Surrogate-model predictions

When Pm-3m MgAg(110)/Fm-3m Co2MnSn(100) is calculated with ML-predicted r2SCAN+rVV10, the W_sep is 2.78 J/m2.
When Fm-3m Ir2P(111)/Pnma Ca2Sn(001) is calculated with ML-predicted r2SCAN+rVV10 (remark: this method failed a lab check: work of separation), the W_sep is 2.45 J/m2.
We ran ML-predicted r2SCAN+rVV10 on P-3m1 Nd2O3(0001)/P-3m1 Ba5Nb4O15(0001) and found that its W_sep is 0.84 J/m2.
When I4/mmm MoSi2(110)/I41/amd MoB(001) is calculated with ML-predicted r2SCAN+rVV10, the W_sep is 4.21 J/m2.
When V(110) on YAlO3(001) (orthorhombic perovskite structure) is calculated with ML-predicted r2SCAN+rVV10 (remark: this method failed a lab check: a work of adhesion's change between two substrates), the W_sep is 2.46 J/m2.
When Pm-3m NbRh3(100)/Fddd BaAu2P4(111) is calculated with ML-predicted r2SCAN+rVV10 (remark: this method failed a lab check: work of separation), the W_sep is 2.77 J/m2.
When Pnma HfSi(001)/Pm-3m FeNi3(110) is calculated with ML-predicted r2SCAN+rVV10, the W_sep is 3.53 J/m2.
When P-3m1 Ti2O(10-10) on Fm-3m Yb(100) is calculated with ML-predicted r2SCAN+rVV10, the W_sep is 2.31 J/m2.
When Fd-3m LaMg2(110)/I-42d AgAlTe2(110) is calculated with ML-predicted r2SCAN+rVV10 (remark: this method failed a lab check: work of separation), the W_sep is 1.68 J/m2.
We ran ML-predicted r2SCAN+rVV10 on Pm-3n Nb3Ge(100)/Fm-3m LuS(100) and found that its W_sep is 2.38 J/m2.
We ran ML-predicted r2SCAN+rVV10 on P213 CoSi(100) on Fm-3m LiBr(100) (remark: this method failed a lab check: work of separation) and found that its W_sep is 0.39 J/m2.
We ran ML-predicted r2SCAN+rVV10 on Fm-3m PbTe(100)/I-42d CuPN2(101) and found that its W_sep is 1.55 J/m2.
We ran ML-predicted r2SCAN+rVV10 on C2/m NbTe2(20-1)/I-43d Y2C3(110) and found that its W_sep is 1.7 J/m2.
When P-3m1 Sm2O2Se(01-11)/F-43m AlAs(110) is calculated with ML-predicted r2SCAN+rVV10, the W_sep is 0.87 J/m2.
When P-3m1 CaO2H2(0001)/P63mc PbI2(0001) [4H polytype] is calculated with ML-predicted r2SCAN+rVV10, the W_sep is 0.17 J/m2.
We ran ML-predicted r2SCAN+rVV10 on P63/mmc Mg(0001)/F-43m InAs(100) (remark: this method failed a lab check: work of separation) and found that its W_sep is 1.4 J/m2.